ML-r2SCAN gives the (110) surface of PtGe2Tl in Fm-3m a work function of 4.1 eV. ML-r2SCAN+rVV10 gives the (11-20) surface of TaAl12 in P63/m a work function of 4.2 eV. ML-r2SCAN predicts that the La<sub>2</sub>Ir<sub>3</sub>Zn<sub>9</sub> (010) surface in Cmcm has a work function of 3.5 eV. ML-r2SCAN+rVV10 gives the ZrTeBr (001) surface in Pmmn a work function of 4.8 eV. ML-r2SCAN predicts that the Mn<sub>2</sub>B (100) surface in Fddd has a work function of 4.5 eV. ML-r2SCAN gives the UZr<sub>3</sub>C<sub>4</sub> (131) surface in Cmmm a work function of 3.0 eV. ML-r2SCAN predicts that the La<sub>2</sub>V<sub>3</sub>Ga (110) surface in Pmm2 has a work function of 3.0 eV. ML-r2SCAN gives the YCoIrGe<sub>2</sub> (100) surface in I-4m2 a work function of 4.3 eV. ML-r2SCAN gives the Th<sub>3</sub>Tl<sub>5</sub> (110) surface in Cmcm a work function of 3.8 eV. ML-r2SCAN predicts that the (10-1) surface of Ba9Sc6Ti8Cl3O15 in Pm has a work function of 2.2 eV. ML-r2SCAN predicts that the ScMgZn (101) surface in Pnma has a work function of 3.6 eV. ML-r2SCAN gives the Cu<sub>4</sub>CoSi (001) surface in P4/mmm a work function of 4.6 eV.